# Machine-learning estimates for known or invented materials (not calculations)

Te0.56Hf0.27B0.17O1.915 glass; ML-r²SCAN (remark: a learned potential made the glass); ε_s 15.4
NbB/Ga2AsP(001) interface; ML-r²SCAN; interfacial energy 1.43 J/m2
Al with Cl in solid solution (600 K); ML-r²SCAN; Gibbs free energy of grain boundary segregation -1.41 eV
a-Er2Si2O7 on top of GaN; ML-r²SCAN with hybrid band edges (remark: a learned potential made the glass; this method failed a lab check; 4f levels left out); electron tunneling barrier 2.80 eV
SnNb3BaAs3S18 (C2/m, #12); ML-r²SCAN and r²SCAN+rVV10; ε_s 11.3
In0.73Ga0.21Zn0.06O1.47 glass; ML-r²SCAN+rVV10 (remark: a learned potential made the glass); Young's modulus E 109 GPa
Hf3N (P2/m); ML-r²SCAN; resistivity ρ at 300 K 50 μΩ cm
amorphous SiO2/HfO2 with an oxide layer of 75% W and 25% Nd; ML-r²SCAN (remark: a learned potential made the glass; this method failed a lab check; the HfO2 is largely crystalline); threshold voltage shift -0.290 V
Pd2AuCu (Amm2, #38); ML-r²SCAN; incompressibility 168 GPa
Hf2Sn7O10 (P4/mmm); ML-r²SCAN+rVV10; enthalpy of formation -2.01 eV/atom
Ti2AgCd (P4mm); ML-r²SCAN; enthalpy of formation -0.06 eV/atom
ZnRb3B5S10 (P2_1/c, #14); ML-HSE; estimated electronic band gap 3.94 eV